Within ML-HSE06 hybrid DFT, BaMn2Tc3O9 (Imma) is found to have a largest atom-resolved magnetic moment of 4 μ_B.
Within ML-r2SCAN+U shifted to the HSE06 gap, FWO<sub>4</sub> (P2<sub>1</sub>/c, No. 14) is found to have an index of refraction n for 589 nm light of 2.2.